All values below are estimates from a machine-learned model of what the named method would give, not calculations or measurements. Some random noise has been added.

Entry for the Zn interstitial at the Co/SiGe(110) interface (remark: an idealized interface): ML-predicted r2SCAN segregation energy = -2.5 eV.
ML-predicted r2SCAN segregation energy (negative when the best interface site is more stable than a site inside the semiconductor) for Nb at an interstitial site at the interface that Si(001) forms with amorphous Zr0.9Al0.1O1.95 (remark: an idealized interface; a learned potential made the glass): -0.2 eV.
Turning to an extra Cu atom between lattice sites at the amorphous Al0.5Ca0.5O0.91N0.23/Si3Ge(001) interface (remark: an idealized interface; a learned potential made the glass), the ML-predicted r2SCAN segregation energy (final minus initial energy as the dopant leaves the semiconductor interior for the best interface site) amounts to -0.6 eV.
Density functional theory with ML-predicted r2SCAN puts the interface segregation energy for Ge at a site normally held by Si located at the Si(111)/TiCu2Al boundary (remark: an idealized interface) at about 0.08 eV.
